{"formula": "P3̄m1 BaMg₂P₂(101̄1) covered by Pbcn Mo₂C(010)", "xc": "ML-r2SCAN+rVV10 with HSE06 band edges", "remark": "this method failed a lab check", "electron barrier [eV]": 0.2}
{"formula": "Fm3̄m CdO(100) covered by R3̄m Bi₃Se₄(0001)", "xc": "ML-r2SCAN+rVV10 with HSE06 band edges", "remark": "this method failed a lab check", "electron barrier [eV]": -0.2}
{"formula": "I4̄2d CuBS₂(101) covered by P3̄m1 Ag₂F(011̄1)", "xc": "ML-r2SCAN+rVV10 with HSE06 band edges", "remark": "this method failed a lab check", "electron barrier [eV]": 1.8}
{"formula": "Fm-3m ScSb(100) on P21/c ZrO2(11-1)", "xc": "ML-r2SCAN+rVV10 with HSE06 band edges", "remark": "this method failed a lab check", "electron barrier [eV]": 1.0}
{"formula": "P2₁/c ZrO₂(111̄) covered by Fd3̄m Bi₂Ir₂O₇(100)", "xc": "ML-r2SCAN+rVV10 with HSE06 band edges", "remark": "this method failed a lab check", "electron barrier [eV]": 2.4}
{"formula": "Fm3̄m K₂Te(111) covered by R3̄m Sb(0001)", "xc": "ML-r2SCAN+rVV10 with HSE06 band edges", "remark": "this method failed a lab check", "electron barrier [eV]": 2.1}
{"formula": "R3̄m Ba₃V₂O₈(011̄5) covered by Ccce AuSn₄(010)", "xc": "ML-r2SCAN+rVV10 with HSE06 band edges", "remark": "this method failed a lab check", "electron barrier [eV]": 1.3}
{"formula": "P3̄m1 La₂O₃(011̄1) covered by P6₄22 TaSi₂(101̄0)", "xc": "ML-r2SCAN+rVV10 with HSE06 band edges", "remark": "this method failed a lab check", "electron barrier [eV]": 1.6}
{"formula": "Cmcm Y3Ge4(001) on Pnma Rb2ZnCl4(001)", "xc": "ML-r2SCAN+rVV10 with HSE06 band edges", "remark": "this method failed a lab check", "electron barrier [eV]": 0.6}
{"formula": "P42/mnm TaO2(100) on P42/mnm NiF2(100)", "xc": "ML-r2SCAN+rVV10 with HSE06 band edges", "remark": "this method failed a lab check", "electron barrier [eV]": 2.2}
{"formula": "Fm-3m Pt(111) on Immm Sr2PdO3(001)", "xc": "ML-r2SCAN+rVV10 with HSE06 band edges", "remark": "this method failed a lab check", "electron barrier [eV]": 0.9}
{"formula": "Pnma CaZrO₃(100) covered by P4/mbm Ta₃B₂(110)", "xc": "ML-r2SCAN+rVV10 with HSE06 band edges", "remark": "this method failed a lab check", "electron barrier [eV]": 1.2}
{"formula": "Fm-3m LaS(100) on Pnma YF3(010)", "xc": "ML-r2SCAN+rVV10 with HSE06 band edges", "remark": "this method failed a lab check", "electron barrier [eV]": 1.9}
{"formula": "P63/mmc Ti2InN(0001) on Cc Ga2Se3(010)", "xc": "ML-r2SCAN+rVV10 with HSE06 band edges", "remark": "this method failed a lab check", "electron barrier [eV]": 0.7}
{"formula": "I4̄2d CuAlTe₂(110) covered by Im3̄m Ta(110)", "xc": "ML-r2SCAN+rVV10 with HSE06 band edges", "remark": "this method failed a lab check", "electron barrier [eV]": 1.0}
{"formula": "P41212 Ti5Si4(001) on P-3m1 Pr2O2Se(01-11)", "xc": "ML-r2SCAN+rVV10 with HSE06 band edges", "remark": "this method failed a lab check; 4f levels left out", "electron barrier [eV]": 0.9}